Surrogate-model predictions

Within surrogate r²SCAN+rVV10, RuO2(100) on a Nb3Te4(10-10) substrate is found to have a work of separation of 1.76 J/m².
Nb3Si(100) on a Ni3Sn4(100) substrate was studied in surrogate r²SCAN+rVV10, where its work of separation equals 3.63 J/m².